Crystal & Symmetry & System & Method & Ionization potential [eV] \\
\hline
Al$_{2}$Si$_{7}$C$_{7}$N$_{2}$ (1 1 0) & Cmc2$_{1}$, #36 & from the bulk band edges & ML-HSE06 & 6.0 \\
V$_{2}$Si$_{4}$O$_{11}$ (1 -1 0) & P-1, #2 & from the bulk band edges & ML-HSE06 & 7.0 \\
Cs$_{2}$Li$_{3}$GaS$_{4}$ (cesium lithium gallium sulfide) & Ibam, #72 & (0 0 1) slab, from the bulk band edges & ML-HSE06 & 3.4 \\
Ac$_{8}$AlGa$_{7}$O$_{24}$ (actinium aluminum gallium oxide) & Pmmn, #59 & (0 2 1) slab, from the bulk band edges & ML-HSE06 & 6.9 \\
GaMoF$_{6}$ (gallium molybdenum fluoride) & R-3, #148 & (0001) slab, from the bulk band edges & ML-HSE06 & 7.8 \\
MnMo(BO3)2 & R-3 & (0001) surface, from the bulk band edges & ML-r²SCAN+U & 4.5 \\
Fe$_{2}$(ZrN$_{2}$)$_{3}$ (0 1 0) & C2/m, #12 & from the bulk band edges & ML-r2SCAN & 4.3 \\
Ba$_{2}$HgSe$_{2}$ (barium mercury selenide) & Cmcm, #63 & (0 2 1) slab, from the bulk band edges & ML-HSE06 & 4.0 \\